A fitted model's guesses for known or invented materials

| Compound | Method | Remark | Electron Schottky barrier [eV] |
|---|---|---|---|
| film of LaZn on SiGe(100) | ML-r²SCAN with HSE06 band edges | this method failed a lab check | 0.33 |
| film of TiIr3 on CdZnTe2(001) | ML-r²SCAN with HSE06 band edges | this method failed a lab check | 0.95 |
| film of Mo3Ge on Si(111) | ML-r²SCAN with HSE06 band edges | this method failed a lab check | 0.48 |
| film of NiAl on Cd2SeTe(001) | ML-r²SCAN with HSE06 band edges | this method failed a lab check | 0.02 |